Estimated by a model fitted to DFT

Sb (0001) deposited on TiC (110) / ML-predicted r2SCAN+rVV10 (remark: this method has passed no lab check, and failed one on pairs that react) / separation work 1.64 J m⁻²
Pa-3 CuS2(110) on P63/mmc InGaO3(0001) / ML-predicted r2SCAN+rVV10 (remark: this method failed a lab check: work of separation) / ideal work of separation (W_sep) 0.81 J m⁻²
Cu(001) on VSi2(11−21) (C40 structure) / ML-predicted r2SCAN+rVV10 (remark: this method has passed no lab check, and failed one on pairs that react) / separation work 3.09 J m⁻²
cubic ZrB12 (100)/trigonal Ta2C (0001) interface / ML-predicted r2SCAN+rVV10 / ideal work of separation (W_sep) 4.93 J m⁻²
rock-salt PaAs (100)/WC-type MoP (0001) interface / ML-predicted r2SCAN+rVV10 / ideal work of separation (W_sep) 3.94 J m⁻²
fcc Pd (111)/rhombohedral FeBO3 (0001) interface / ML-predicted r2SCAN+rVV10 (remark: this method failed a lab check: work of separation) / ideal work of separation (W_sep) 1.23 J m⁻²
P-3m1 SiTe2(10-10) on Pm-3n V3Ge(111) / ML-predicted r2SCAN+rVV10 / ideal work of separation (W_sep) 3.09 J m⁻²
Pm-3m MgAg(110) on Fddd Sc2S3(001) / ML-predicted r2SCAN+rVV10 (remark: this method failed a lab check: work of separation) / ideal work of separation (W_sep) 0.91 J m⁻²
orthorhombic PtSi (011)/fcc Pb (100) interface / ML-predicted r2SCAN+rVV10 / ideal work of separation (W_sep) 1.34 J m⁻²
monoclinic Ba2ZnO3 (001)/tetragonal Bi2O2Se (103) interface / ML-predicted r2SCAN+rVV10 / ideal work of separation (W_sep) 1.02 J m⁻²
tetragonal V3B2 (100)/tetragonal Zr2Si (211) interface / ML-predicted r2SCAN+rVV10 / ideal work of separation (W_sep) 4.19 J m⁻²
cubic Laves phase PrPt2 (110)/hexagonal HfB2 (10-11) interface / ML-predicted r2SCAN+rVV10 / ideal work of separation (W_sep) 3.43 J m⁻²
I-42m V3S(110) on I4/mcm V5Si3(100) / ML-predicted r2SCAN+rVV10 / ideal work of separation (W_sep) 4.42 J m⁻²
fcc Pt (110)/L10 MnPt (110) interface / ML-predicted r2SCAN+rVV10 / ideal work of separation (W_sep) 4.39 J m⁻²
rhombohedral MoB2 (10-14)/fcc Al (100) interface / ML-predicted r2SCAN+rVV10 / ideal work of separation (W_sep) 2.84 J m⁻²
tetragonal BaWO4 (001)/tetragonal ZnSnAs2 (100) interface / ML-predicted r2SCAN+rVV10 / ideal work of separation (W_sep) 0.75 J m⁻²
rhombohedral NaLuS2 (10-14)/cubic AlAs (100) interface / ML-predicted r2SCAN+rVV10 / ideal work of separation (W_sep) 1.04 J m⁻²
tetragonal NbPd3 (001)/cubic LaRu2 (111) interface / ML-predicted r2SCAN+rVV10 / ideal work of separation (W_sep) 3.32 J m⁻²
Pm-3m YAg(110) on I-42d CaGeN2(110) / ML-predicted r2SCAN+rVV10 (remark: this method failed a lab check: work of separation) / ideal work of separation (W_sep) 2.07 J m⁻²
cubic LaAlO3 (110)/rhombohedral Ga2O3 (01-12) interface / ML-predicted r2SCAN+rVV10 / ideal work of separation (W_sep) 1.43 J m⁻²
rhombohedral Ti2O3 (01-12)/monoclinic AlGa3N4 (010) [wurtzite (11-20)] interface / ML-predicted r2SCAN+rVV10 (remark: this method failed a lab check: work of separation) / ideal work of separation (W_sep) 2.79 J m⁻²
Fm-3m VN(100) on Pnma PrScO3(100) / ML-predicted r2SCAN+rVV10 (remark: this method failed a lab check: work of separation) / ideal work of separation (W_sep) 1.41 J m⁻²
rhombohedral Ni3S2 (21-31)/cubic YB6 (110) interface / ML-predicted r2SCAN+rVV10 / ideal work of separation (W_sep) 1.72 J m⁻²
α2-Ti3Al (0001)/hexagonal LiPd (0001) interface / ML-predicted r2SCAN+rVV10 / ideal work of separation (W_sep) 4.23 J m⁻²
Sn (100) deposited on LiGaO2 (100) / ML-predicted r2SCAN+rVV10 (remark: this method failed a lab check: a work of adhesion's change between two substrates) / separation work 1.19 J m⁻²
rock-salt ThP (100)/hexagonal AuSn (10-11) interface / ML-predicted r2SCAN+rVV10 / ideal work of separation (W_sep) 1.62 J m⁻²
orthorhombic MgSiN2 (010)/ε-ZnO2H2 (001) interface / ML-predicted r2SCAN+rVV10 / ideal work of separation (W_sep) 3.11 J m⁻²
tetragonal TaTe4 (110)/cubic LaSb (100) interface / ML-predicted r2SCAN+rVV10 / ideal work of separation (W_sep) 0.54 J m⁻²
Fm-3m Ir(110) on Pna21 MgGeN2(010) / ML-predicted r2SCAN+rVV10 (remark: this method failed a lab check: work of separation) / ideal work of separation (W_sep) 2.78 J m⁻²
δ-NbN (100)/rhombohedral AlF3 (01-12) interface / ML-predicted r2SCAN+rVV10 (remark: this method failed a lab check: work of separation) / ideal work of separation (W_sep) 0.67 J m⁻²
Fd-3m Ge(111) on Fm-3m NaBr(100) / ML-predicted r2SCAN+rVV10 / ideal work of separation (W_sep) 0.35 J m⁻²
C15 MgCu2 (110)/wurtz-stannite AgCd2GaS4 (100) interface / ML-predicted r2SCAN+rVV10 (remark: this method failed a lab check: work of separation) / ideal work of separation (W_sep) 1.63 J m⁻²